Wherever a method is named below, the value is a machine-learned estimate of what it would give, not a calculation or measurement. Some random noise has been added.

Evaluating the relaxed film-substrate work of separation for Pd(111) on rutile-structured RuO2(110) with boron at a dose of 3.8e14 cm^-2 trapped beneath the film (remark: not checked against measurements) with ML-DFT-r2SCAN gives about 1.9 J m-2.
ML-r2SCAN+rVV10 relaxed adhesion energy (work per area to split the interface, minimized over which surface keeps the impurity) for the Co(0001)/ZrO2(001) (tetragonal zirconia type) interface with 3.9 atoms/nm² of chlorine (remark: this method failed a lab check: a work of adhesion's change between two substrates): 0.19 J m-2.
If you need the work of adhesion (energy per area to part the interface into relaxed surfaces, leaving the impurity where the energy is lower) for the Ru(0001)-on-Pd-terminated delafossite-structured PdCoO2(0001) interface carrying oxygen at 1/4 monolayer coverage (remark: this method has passed no lab check, and failed one on pairs that react), ML-r2SCAN+rVV10 gives 3.6 J m-2.
The ML-DFT-r2SCAN number for the energy of segregation (dopant at the optimal interface site minus dopant in the semiconductor) of one chlorine atom in an interstitial position at the Si(110) face beneath a layer of Rh2Si (remark: an idealized interface) is -3.22 eV.
